Properties predicted by machine learning for possibly hypothetical materials (not calculations)

* tetragonal Zn3P2 (100) on hexagonal WN (0001): ML-r2SCAN+rVV10 (remark: this method failed a lab check) work of separation 3.58 J/m²
* orthorhombic ScAlN2 (010) [wurtzite (10-10)] on cubic Ag2O (110): ML-r2SCAN+rVV10 (remark: this method failed a lab check) work of separation 2.61 J/m²
* hexagonal TiB2 (0001) on orthorhombic Ca2Sn (100): ML-r2SCAN+rVV10 (remark: this method failed a lab check) work of separation 2.55 J/m²
* cubic BaNbO3 (100) on hexagonal TaB2 (10-12): ML-r2SCAN+rVV10 (remark: this method failed a lab check) work of separation 2.93 J/m²
* R32 Ni3S2(01-12) on P42/nmc Nb4O5(100): ML-r2SCAN+rVV10 (remark: this method failed a lab check) work of separation 3.09 J/m²
* cubic RuAl (100) on cubic TiN (100): ML-r2SCAN+rVV10 (remark: this method failed a lab check) work of separation 4.80 J/m²
* rhombohedral Sr3V2O8 (0001) on monoclinic MnPS3 (001): ML-r2SCAN+rVV10 (remark: this method failed a lab check) work of separation 0.29 J/m²
* cubic Fe (100) on rhombohedral NaInS2 (10-14): ML-r2SCAN+rVV10 (remark: this method failed a lab check) work of separation 1.58 J/m²
* hexagonal CdBr2 (0001) [4H polytype] on cubic SrF2 (111): ML-r2SCAN+rVV10 (remark: this method failed a lab check) work of separation 0.21 J/m²
* rhombohedral Al2O3 (0001) on tetragonal TaP (101): ML-r2SCAN+rVV10 (remark: this method failed a lab check) work of separation 1.29 J/m²
* tetragonal SrWO4 (001) on tetragonal ZrO2 (100): ML-r2SCAN+rVV10 (remark: this method failed a lab check) work of separation 1.19 J/m²
* hexagonal Pr (0001) on hexagonal SrAg5 (10-10), fit 4: ML-r2SCAN+rVV10 (remark: this method failed a lab check) work of separation 2.10 J/m²
* hexagonal AuSn (10-10) on monoclinic AlWO4 (20-1): ML-r2SCAN+rVV10 (remark: this method failed a lab check) work of separation 0.65 J/m²
* rhombohedral RbDyS2 (10-11) on cubic VRh3 (111): ML-r2SCAN+rVV10 (remark: this method failed a lab check) work of separation 1.44 J/m²
* cubic NbC (100) on tetragonal Ca4Sb2O (001): ML-r2SCAN+rVV10 (remark: this method failed a lab check) work of separation 0.86 J/m²
* trigonal TiS2 (0001) on hexagonal SrCuAs (0001): ML-r2SCAN+rVV10 (remark: this method failed a lab check) work of separation 1.41 J/m²
* F-43m ZnSe(110) on F-43m DyNiSb(110): ML-r2SCAN+rVV10 (remark: this method failed a lab check) work of separation 1.15 J/m²
* hexagonal Ti3Al (0001) on cubic RbH (100): ML-r2SCAN+rVV10 (remark: this method failed a lab check) work of separation 0.94 J/m²
* tetragonal ZrSiO4 (110) on orthorhombic RuAs2 (010): ML-r2SCAN+rVV10 (remark: this method failed a lab check) work of separation 0.54 J/m²
* I4/mmm Ba2SnO4(001) on Pnma YScO3(110): ML-r2SCAN+rVV10 (remark: this method failed a lab check) work of separation 1.22 J/m²
* tetragonal Mo2B (001) on cubic Cu (100), fit 2: ML-r2SCAN+rVV10 (remark: this method failed a lab check) work of separation 4.30 J/m²
* hexagonal Er (0001) on cubic GaP (110): ML-r2SCAN+rVV10 (remark: this method failed a lab check) work of separation 2.63 J/m²
* SiO2 (101) [P41212] on trigonal La2O3 (0001): ML-r2SCAN+rVV10 (remark: this method failed a lab check) work of separation 2.49 J/m²
* cubic K2O (110) on tetragonal BaHfN2 (001), fit 2: ML-r2SCAN+rVV10 (remark: this method failed a lab check) work of separation 0.64 J/m²
* orthorhombic Ba3P4 (010) on rhombohedral NaHoS2 (10-14): ML-r2SCAN+rVV10 (remark: this method failed a lab check) work of separation 0.54 J/m²
* cubic TaC (100) on cubic InAs (110): ML-r2SCAN+rVV10 (remark: this method failed a lab check) work of separation 0.88 J/m²
* cubic SnF3 (110) on hexagonal Mg (0001): ML-r2SCAN+rVV10 (remark: this method failed a lab check) work of separation 1.34 J/m²
* F-43m ZnSe(111)A on P42/n Nb3Si(110): ML-r2SCAN+rVV10 (remark: this method failed a lab check) work of separation 2.49 J/m²
* 4H SiC (10-10) on tetragonal SnF4 (001): ML-r2SCAN+rVV10 (remark: this method failed a lab check) work of separation 1.22 J/m²
* orthorhombic Ba5Sb4 (100) on orthorhombic Ba2ZnAs2 (010): ML-r2SCAN+rVV10 (remark: this method failed a lab check) work of separation 0.67 J/m²
* I4/mmm TiH2(101) on F-43m ZnSe(110): ML-r2SCAN+rVV10 (remark: this method failed a lab check) work of separation 0.67 J/m²
* P63mc AlN(11-20) on I4mm BaSrTi2O6(100) [perovskite (110)]: ML-r2SCAN+rVV10 (remark: this method failed a lab check) work of separation 2.14 J/m²